ML estimates for possibly hypothetical materials

AlSb electrode on ZrO2
functional: ML-r²SCAN
remark: a learned potential made the glass; this method failed a lab check
EWF: 3.7 eV

amorphous Fe58B23Co19
functional: ML-r²SCAN
remark: a learned potential made the glass
ΔE_form: 0.0 eV/atom

Ra5CaCl12 (C2/m)
functional: ML-r2SCAN+rVV10
effective mass of a hole (m*h): 4 mₑ

Ba2 Bi2 O5 (C2/m)
functional: ML-r2SCANh
predicted electronic band gap: 3.0 eV

Cr1 Cu2 O4 (I4_1/amd)
functional: ML-r2SCAN+U
average electron effective mass: 2.6 mₑ

B39 Nb10 Sc5 Ta6 (P4_332)
functional: ML-r²SCAN
predicted electronic band gap: 0.0 eV

ordered SbTe1.5Se1.5Rh4 (Imm2)
functional: ML-r²SCAN
intraband plasma frequency: 2.7 eV

PdSb2 on c-BN(001)
functional: ML-r²SCAN
energy per unit interface area: 5.1 J/m2